Approximate values from a learned model for real and hypothetical materials (not calculations)

ML-r2SCAN+rVV10 run on C49-structured TiSi2(001)/Au(001) interface (remark: this method failed a lab check) finished: W_sep = 2.77 J/m²
ML-r2SCAN+rVV10 run on MgAl2O4(001)/Cu(001) interface (remark: this method failed a lab check) finished: W_sep = 0.80 J/m²
ML-r2SCAN+rVV10 run on Ta2O5(110)/RuAl(110) interface (remark: this method failed a lab check) finished: W_sep = 1.33 J/m²
ML-r2SCAN+rVV10 run on Al(001) on TaN-ended Ta2N(10−11) (ε-Fe2N structure) (remark: this method failed a lab check) finished: W_sep = 2.43 J/m²
ML-r2SCAN+rVV10 run on TiN(110)/Pt3Sn(111) interface (remark: this method failed a lab check) finished: W_sep = 3.07 J/m²
ML-r2SCAN+rVV10 run on YVO4(100)/Na(110) interface (remark: this method failed a lab check) finished: W_sep = 0.76 J/m²
ML-r2SCAN+rVV10 run on S-ended Ti2SC(0001)/Rh(111) interface (remark: this method failed a lab check) finished: W_sep = 2.45 J/m²
ML-r2SCAN+rVV10 run on Mo2B(101)/Al(111) interface (remark: this method failed a lab check) finished: W_sep = 3.85 J/m²
ML-r2SCAN+rVV10 run on Ti(0001) on W2B(101) (CuAl2 structure) (remark: this method failed a lab check) finished: W_sep = 5.54 J/m²
ML-r2SCAN+rVV10 run on Nb-ended NbB2(0001)/Cd(0001) interface (remark: this method failed a lab check) finished: W_sep = 2.95 J/m²
ML-r2SCAN+rVV10 run on Ta2C(0001)/Ag(111) interface (remark: this method failed a lab check) finished: W_sep = 3.32 J/m²
ML-r2SCAN+rVV10 run on NbC(001)/Cu(111) interface (remark: this method failed a lab check) finished: W_sep = 2.38 J/m²